# Neural-network predictions for possibly hypothetical materials (not calculations)

formula  functional  remark  formation energy [eV/atom]
amorphous Si65C24H5N6 at 2.078 g/cm³  ML-r2SCAN+rVV10  a learned potential made the glass  0.22
glassy Ta₂O₅-P₂O₅-La₂O₃ (37 mol% P₂O₅ and 6 mol% La₂O₃, balance Ta₂O₅)  ML-r2SCAN+rVV10  a learned potential made the glass  -2.85
amorphous Fe70Ge30 oxide  ML-r2SCAN+rVV10  a learned potential made the glass  -1.95
glassy P₂O₅/Bi₂O₃-doped HfO₂ (12.6 mol% P₂O₅ and 1.7 mol% Bi₂O₃)  ML-r2SCAN+rVV10  a learned potential made the glass  -3.37